# Properties predicted by machine learning for real and hypothetical materials (not first-principles results)

CaLa2Sr (space group R3m, rhombohedral); ML-DFT-r2SCAN; bulk modulus B0 18 GPa
1L-BiOCl in contact with Al (111); ML-r2SCAN+rVV10 with HSE06 band edges (remark: this method failed a lab check); Schottky barrier height for electrons -0.3 eV
GePd5 (space group Cmmm, orthorhombic); ML-DFT-r2SCAN; bulk modulus B0 179 GPa
antifluorite K2S (110) with a monoclinic TaON (100) overlayer; ML-r2SCAN+rVV10 with HSE06 band edges; valence band offset ΔEv (positive if lower in K2S) -0.8 eV
SrSnN2 (space group P4/nmm); ML-DFT-HSE06; estimated Eg 1.6 eV
MgNiGa4O8 (space group Pca21); ML-DFT-HSE06; estimated Eg 3.6 eV
R-3m NaLuS2(10-14) on I4/mmm Na2HgO2(001); ML-r2SCAN+rVV10 with HSE06 band edges; valence band offset ΔEv (positive if lower in Na2HgO2) 1.2 eV
PdZn on CdS(0001); ML-DFT-r2SCAN; interface energy E_int 0.8 J/m²
Nd4Cr3RhO12 (space group P1), (10-1) surface, from the bulk band edges; ML-DFT-r2SCAN (remark: 4f levels left out); valence band maximum below the vacuum level 4.4 eV
amorphous SiAlSrTiON (19.4 at.% Si, 9.9 at.% Al, 8.7 at.% Sr, 3.3 at.% Ti, 38.8 at.% O and 20 at.% N); ML-DFT-r2SCAN (remark: a learned potential made the glass); estimated Eg (with band tails) 2.5 eV
Ga3La4RuSi4 (space group P-4m2, tetragonal); ML-DFT-r2SCAN; shear modulus G 43 GPa
Al9(AsO4)8 (space group P-1); ML-r2SCAN+U; mh* 10 m_0
Pd6RhRu (space group Cmm2, orthorhombic); ML-DFT-HSE06; estimated Eg 0.0 eV
CsTlI4 (space group P21/c); ML-r2SCAN+rVV10; conduction-band effective mass 0.8 m_0
In16Ge2Te21Se3 (space group C2); ML-r2SCAN+rVV10; conduction-band effective mass 0.4 m_0
diamond (111)/Rh3Te2 interface; ML-r2SCAN with HSE06 band edges (remark: this method failed a lab check); Schottky barrier height for electrons 4.1 eV
Cu2CdSnS4 (space group Pmn21), Cu vacancy; ML-r2SCAN with HSE06 band edges (remark: further charges may be stable); (0/-) charge transition level above the VBM 0.0 eV
amorphous SiWON (24.4 at.% Si, 9 at.% W, 47.9 at.% O and 18.6 at.% N); ML-DFT-r2SCAN (remark: a learned potential made the glass); ε(0) 7.0
HfMgRb2S4 (space group P2/c, monoclinic); ML-r2SCAN+rVV10; ΔHf -1.7 eV/atom
HfNi/Al2O3 interface; ML-DFT-r2SCAN (remark: a learned potential made the glass); unrelaxed work of adhesion 3.1 J/m²
Mo(110) on Sr-ended SrHfO3(101) (orthorhombic perovskite structure); ML-r2SCAN+rVV10 with HSE06 band edges; Schottky barrier height for electrons 1.8 eV
CoFeSn (10-10) (space group P-62m, hexagonal); ML-DFT-r2SCAN; E_ads of H2O (r2SCAN) -0.4 eV
orthorhombic BaSi2O5 (100)/orthorhombic BaH2 (100) junction; ML-r2SCAN+rVV10 (remark: this method failed a lab check); ideal work of separation 0.5 J/m²
WRb2Se4 in bilayer form; ML-r2SCAN+rVV10 (remark: this method failed a lab check); W_sep 0.25 J/m²
amorphous Ir60Ba20B20 oxynitride with 21% N; ML-r2SCAN with HSE06's shift (remark: a learned potential made the glass; this method failed a lab check); estimated Tauc band gap 3.2 eV
CCo2In2La2 (1 0 0) (space group C2/m, monoclinic); ML-DFT-r2SCAN; WF 3.2 eV
Cu7Zn (space group I4/mmm); ML-DFT-PBEsol; room-temperature resistivity 2.4 μΩ·cm
K3Al6Ge3SbAs2 (space group Cm), temperature: 300; ML-DFT-r2SCAN; isotropic average of the lattice thermal conductivity tensor at 300 K without isotopic disorder (phonon Boltzmann equation, r2SCAN meta-GGA) 3.2 W m⁻¹ K⁻¹
monolayer Sb2Te3 on Ru(10-11); ML-r2SCAN+rVV10; rigid work of separation 3.0 J/m²
AlInSc2 (1 0 3) (space group P4/mmm, tetragonal); ML-DFT-r2SCAN; WF 3.8 eV
BeTe (001)/TiSi interface; ML-DFT-r2SCAN; interface energy E_int 1.1 J/m²
AlCa2O6Ta (space group Amm2, orthorhombic); ML-DFT-r2SCAN; ε∞ 3.9